Machine-learning estimates, not calculations

Sn(100) [I4₁/amd]/InSb(110) [F4̄3m] interface; surrogate r2SCAN+rVV10 (remark: this method failed a lab check: work of separation); interface separation energy 0.64 J/m2